# Neural-network predictions (not calculations)

La2IrS5 (Pbam, orthorhombic), neutral V_S, at the S-rich extreme
functional: ML-r²SCAN
defect formation energy: 1.01 eV

LaCu4O4 (P-3m1, trigonal), neutral V_Cu, at the Cu-rich extreme
functional: ML-r²SCAN
defect formation energy: 0.13 eV

InAcTeSe (R3m, rhombohedral), neutral V_Se, at the Se-rich extreme
functional: ML-r2SCAN+rVV10
defect formation energy: 4.56 eV

CaPd4Zn8 (I4/mmm, tetragonal), neutral V_Zn, at the Zn-rich extreme
functional: ML-r²SCAN
defect formation energy: 1.08 eV

Th6Zn2Pd (Pmm2, orthorhombic), neutral V_Th, at the Th-rich extreme
functional: ML-r²SCAN
defect formation energy: 1.95 eV

NbIn2Mo6C3N6 (P-6m2, hexagonal), neutral V_Mo, at the Mo-rich extreme
functional: ML-r²SCAN
defect formation energy: 3.81 eV

Mg30CoMnO32 (P4/mmm, tetragonal), neutral V_O, at the O-rich extreme
functional: ML-r2SCAN+U
defect formation energy: 6.61 eV

Y4PtLi2 (R-3m), neutral Y vacancy, Y-rich
functional: ML-r2SCAN+rVV10
defect formation energy: 1.63 eV